Properties predicted by machine learning for possibly hypothetical materials (not simulated directly):

| formula | symmetry | functional | mean sound speed [km s⁻¹] |
|---|---|---|---|
| triclinic Li2Cu3Ge4O12 | P-1 | ML-r²SCAN | 3.19 |